Ag2CdGeTe4 (I-4) by ML-r2SCAN+rVV10, quasi-harmonic to first order -> mean linear thermal expansion at 300 K by r2SCAN 6 10⁻⁶/K
Zr5B6 (Cmmm) by ML-r2SCAN -> mean linear thermal expansion at 300 K 6 ppm/K
Li2Ga3Au3 (Pc) by ML-r2SCAN, quasi-harmonic to first order -> mean linear thermal expansion at 300 K by r2SCAN 21 10⁻⁶/K
SnPd2 (P-62m) by ML-r2SCAN, quasi-harmonic to first order -> mean linear thermal expansion at 300 K by r2SCAN 15 10⁻⁶/K